Machine-learning estimates, not calculations

ML-estimated r²SCAN+rVV10 predicts that a Fm3̄m LaS(100)/Pm3̄m YPt₃(100) junction has a work of separation of 3.28 J/m².

ML-estimated r²SCAN+rVV10 predicts that La(111) in contact with Ti-terminated 211 MAX-type Ti₂GaC(0001) (remark: this method has passed no lab check, and failed one on pairs that react) has a work of separation of 2.76 J/m².

ML-estimated r²SCAN+rVV10 predicts that F-43m GaAs(111)A on R-3m La2GeI2(0001) has a work of separation of 0.24 J/m².

ML-estimated r²SCAN+rVV10 gives a P6/mmm SrPd₅(0001)/Fm3̄m Rb₂O(111) junction (remark: this method failed a lab check: work of separation) a work of separation of 0.74 J/m².

ML-estimated r²SCAN+rVV10 gives a R3̄c TeO₃(112̄0)/P3̄m1 HfS₂(0001) junction a work of separation of 0.89 J/m².

ML-estimated r²SCAN+rVV10 predicts that a C2/m Ni₃Sn₄(001)/Pm3̄m YAg(110) junction has a work of separation of 2.37 J/m².

ML-estimated r²SCAN+rVV10 gives P6322 Ni3N(0001) on Im-3m Nb(111) a work of separation of 5.2 J/m².

ML-estimated r²SCAN+rVV10 predicts that a P4/mmm CoPt(001)/P4/nmm BaZrN₂(001) junction (remark: this method failed a lab check: work of separation) has a work of separation of 1.17 J/m².

ML-estimated r²SCAN+rVV10 predicts that a P6/mmm AlB₂(101̄2)/Pnma NdBO₃(011) junction (remark: this method failed a lab check: work of separation) has a work of separation of 1.24 J/m².

ML-estimated r²SCAN+rVV10 predicts that a Fm3̄m PrH₂(110)/Ia3̄ Gd₂O₃(110) junction (remark: this method failed a lab check: work of separation) has a work of separation of 1.86 J/m².

ML-estimated r²SCAN+rVV10 gives I41md TaP(001) on Im-3m Na(110) a work of separation of 1.5 J/m².

ML-estimated r²SCAN+rVV10 gives Pbam Ru5Si3(010) on Fm-3m SrF2(111) (remark: this method failed a lab check: work of separation) a work of separation of 0.58 J/m².

ML-estimated r²SCAN+rVV10 predicts that Cd(0001) in contact with CuAl2-type Ta₂Si(112) (remark: this method has passed no lab check, and failed one on pairs that react) has a work of separation of 2.06 J/m².

ML-estimated r²SCAN+rVV10 gives a P2₁3 PtAl(100)/Fm3̄m Ni(100) junction a work of separation of 3.93 J/m².

ML-estimated r²SCAN+rVV10 gives Al₃Sc(111) in contact with Al₂O₃(011̄2) (corundum type) (remark: this method failed a lab check: a work of adhesion's change between two substrates) a work of separation of 1.28 J/m².

ML-estimated r²SCAN+rVV10 gives an I4/mmm In(001)/F4̄3m YPtSb(100) junction (remark: this method failed a lab check: work of separation) a work of separation of 1.6 J/m².